Estimates, from a fitted model

compound | ML-estimated thermal conductivity [W/mK]
lanthanum gallium garnet 4.62
Ti4HfBi2 3.29
Zn0.82Mg0.18Te 4.04
YAgSeO 1.73
Eu3Ti2Ag2Se8 0.65
TmNiN 19.1
CuSbSCl2 0.95
KYW1.9Cr0.1O8 2.94
Na2Ge2Se3 0.93
Ru0.85Rh0.15S1.9 12.3
Ba0.81La0.001F2.19 1.63
MnBi0.95Sb0.05 7.7
ZnSnSbP 2.96
In0.01Ga0.99P 52
Ca4.79Nd0.21P3O12F 2.01
Cu3NbS3.32Se0.68 2.86
Mg2MnSb2 2.62
Dy2Zr2O7 1.94
AgBTe2 2.02
Y6ZnTe2 2.32
LiLu(MoO4)2 2.82
Ba3GeI1.9Br0.1 0.61
Cd0.51SZn0.49 6.1
EuYO3 4.54
Fe0.4B0.6 (Fm-3m, #225) 34.2
La2Hf0.79Zr1.21O7 1.65
BiSBr0.97I0.03 0.78
ZnAl1.98Y0.02O4 10.3
Ba2La0.001F 12.3
Sr2CoSiBi2O8 1.13
GdCdSeO 2.01
calcium titanium sulfide 1.00